Estimates, from a fitted model

Columns: ML-estimated Debye characteristic temperature [kelvins]; ML-estimated thermal conductivity κ [W/(cm K)]; ML-estimated energy of formation [eV/atom]; ML-estimated melting temperature T_m [kelvin]
FeAlB₂ is 786, 0.188, -0.31, 1700
ErLuPd₅S₃ is 225, 0.101, -1.13, 1500
W4Cu2Te8 (R-3) is 155, 0.0194, -0.17, 1300
LuPdZn is 226, 0.274, -0.74, 1400
VGaAs is 375, 0.079, -0.39, 1400
Fe₁.₉Rh₀.₁ is 442, 0.494, 0.01, 1600
Ge₄Ir is 321, 0.109, -0.21, 1200
CaCo1.86AsP is 337, 0.158, -0.79, 1500
BaF₂Co₂ is 291, 0.060, -2.11, 1400
CsGe2As2 is 195, 0.0167, -0.32, 990
Pd0.837Si0.093Te2 is 205, 0.125, -0.31, 1000
Ba4NiSnP4 is 235, 0.0104, -1.01, 1500
LuRuSi is 285, 0.099, -0.87, 2100
Bi₁.₆Gd₀.₄Pd₃.₅S₂ is 174, 0.073, -0.55, 1100
LaIn2Pt is 211, 0.151, -0.82, 1600
Rb₀.₁Na₀.₉I is 154, 0.0106, -1.51, 870
LaCu0.384Ag0.016Te2 is 214, 0.0102, -1.39, 1500
Li₀.₃TaS₁.₇Se₀.₃ is 249, 0.0282, -1.25, 1600
F₂ is 157, 0.0233, -0.22, 78
Cs₄Si₂₃ (Pm3̄n) is 413, 0.105, -0.08, 1200
EuB3Au5 is 199, 0.138, -0.18, 1400
KBi is 127, 0.0420, -0.44, 820
CoV₂ (Fd3̄m) is 443, 0.165, -0.14, 1600
Rb₂Li₃EuO₄ is 318, 0.0253, -2.24, 1300